Machine-learning estimates, not calculations

| compound | functional | remark | work of separation (WoS) [J/m2] |
|---|---|---|---|
| bcc Na(110)/trigonal Mg₃Nb₆O₁₁(11-20) junction | ML-predicted r²SCAN+rVV10 | this method failed a lab check: work of separation | 1.28 |